Rough figures, taken from calculations and perturbed at random.

Density functional theory with approximate r²SCAN puts the binding energy (positive if they attract) (Al_C(0) + Al_C(0) → Al_C–Al_C(0)) for an Al–Al defect pair (Al_C–Al_C) in C (No. 227) at 2.61 eV.
Modelling In on Ga's site next to N on O's site in β-Ga2O3 (C2/m) (remark: In_Ga–N_O(+4) can rearrange into a lower defect; In_Ga–N_O(+4) has rearranged away from the named sites; In_Ga–N_O(+4) may not be converged; the host may rearrange around In_Ga–N_O(+4)) with approximate PBE0, one finds that the binding energy (positive if they attract) (In_Ga(0) + N_O(+4) → In_Ga–N_O(+4)) is about -1.88 eV.
Entry for Ge on Y's site next to a vacancy of O in cubic Y2O3 (Ia-3) (remark: some electrons of Ge_Y(-2) may be the host's own): approximate r²SCAN binding energy (positive if they attract) (Ge_Y(-2) + v_O(0) → Ge_Y–v_O(-2)) = about 1.91 eV.
As for a Ge–Si defect pair (Ge_Y–Si_Y) in cubic Y2O3 (remark: the host may rearrange around Ge_Y–Si_Y(+4)), the binding energy (positive if they attract) (Ge_Y(+1) + Si_Y(+2) + h⁺ → Ge_Y–Si_Y(+4)) with approximate HSE comes out at 0.4 eV.
In the case of Sr on Hf's site next to a vacancy of O in HfO2 (Pca21), the binding energy (positive if they attract) (Sr_Hf(-2) + v_O(+2) → Sr_Hf–v_O(0)) from approximate PBE0 is about 2.11 eV.
Note that the approximate HSE binding energy (positive if they attract) (Sn_In(+1) + v_Ga(0) → Sn_In–v_Ga(+1)) for a Sn–vacancy defect pair (Sn_In–V_Ga) in InGaZnO4 (No. 10, atomically ordered alloy) (remark: the host may rearrange around Sn_In–v_Ga(+1); the host may rearrange around v_Ga(0); v_Ga can rearrange into a lower defect) is about 0.2 eV.
For the binding energy (positive if they attract) (Cd_In(-1) + Zn_In(-1) → Cd_In–Zn_In(-2)) for a Cd–Zn defect pair (Cd_In–Zn_In) in InP, the approximate r²SCAN value is about -0.35 eV.
The table lists the approximate HSE binding energy (positive if they attract) (Fermi level at mid-gap) for a B–B defect pair (B_C–B_C) in 4H-SiC as about -0.60 eV.
Modelling a Ca–S defect pair (Ca_Al–S_N) in AlN with approximate HSE, one finds that the binding energy (positive if they attract) (Ca_Al(-1) + S_N(+1) → Ca_Al–S_N(0)) is 0.1 eV.
